## amorphous Mg48Si33Ta10Sr9 oxide
ML-r2SCAN results
remark: a learned potential made the glass
ΔE_form: -2.99 eV per atom